A fitted model's guesses

We ran ML-PBEsol on the (11-24) surface of LaCuGa (space group P63/mmc) and found that its WF is 3.2 eV.

We ran ML-r2SCAN+rVV10 on a neutral silver vacancy in Ag2SeSiTe2 (space group Cmc21) (Ag-rich) and found that its defect formation enthalpy ΔH_f is 0.2 eV.

We ran ML-r2SCAN+U on K2N2O11Ti3 (space group P3121) and found that its shear modulus is 19 GPa.

We ran ML-r2SCAN+rVV10 on Li2OS2Sn (space group Cmc21) and found that its Tr(κ_L)/3 of the isotopically pure material at 300 K (BTE, r2SCAN functional) is 7 W/(m K).

We ran ML-r2SCAN on InTi3(0001) (space group P63/mmc) and found that its WF is 4.3 eV.

When the (010) surface of NiV3 (space group Cmmm) is calculated with ML-r2SCAN, the adsorption energy E_ads of O at the r2SCAN level is -2.8 eV.

When Ca4K2Mn2O15Sn4 (space group Imm2) is calculated with ML-r2SCAN+U and HSE06, the ε_∞ is 3.5.

When AuPdSc2Zr4 (space group I212121) is calculated with ML-r2SCAN, the predicted bandgap is 0.0 eV.

We ran ML-r2SCAN on Pr2Th2S7 (space group P21/c) and found that its compression modulus is 79 GPa.

We ran ML-r2SCAN+U and HSE06 on CrGa8O24V7 (space group P-3m1) and found that its ε_∞ is 4.7.

When NiPd4Sc5 (space group P-6) is calculated with ML-r2SCAN, the compression modulus is 117 GPa.

We ran ML-r2SCAN on N4Nb2Sm(111) (space group Cmcm) and found that its WF is 3.3 eV.

When orthorhombic Bi2TeO6 (010) with a cubic BaO (100) overlayer, fit 2 is calculated with ML-r2SCAN+rVV10 with HSE06 band edges, the ΔE_v (BaO relative to Bi2TeO6) is 0.8 eV.

When a bilayer of AlGeTe is calculated with ML-r2SCAN+rVV10 (remark: this method failed a lab check), the energy per unit area required to separate the layers is 0.24 J/m2.

We ran ML-r2SCAN on Bi3Co4Ge4 (space group I-43m) and found that its shear modulus is 54 GPa.

We ran ML-r2SCAN on B2Cu5Pd5 (space group F-43m) and found that its plasma energy ħω_p is 3.9 eV.